PaRhSn (F-43m), (211) surface, from the bulk band edges; ML-r2SCAN; ionization potential (IP) 4.00 eV